Machine-learning estimates, not calculations

Q: What does ML-r2SCAN+rVV10 give for a Cu(001)/O-ended PdCoO2(0001) stack (remark: this method has passed no lab check, and failed one on pairs that react)?
A: The ideal work of separation is 3.43 J m-2.

Q: What does ML-r2SCAN+rVV10 give for Fm-3m Th(100) on P42/mnm Ti2N(111)?
A: The ideal work of separation is 2.77 J m-2.

Q: What does ML-r2SCAN+rVV10 give for the rock-salt PaN(111)/hexagonal LaGa2(0001) interface?
A: The ideal work of separation is 3.07 J m-2.

Q: What does ML-r2SCAN+rVV10 give for Fm-3m LaTe(100) on I4/m Ti4O5(001)?
A: The ideal work of separation is 1.42 J m-2.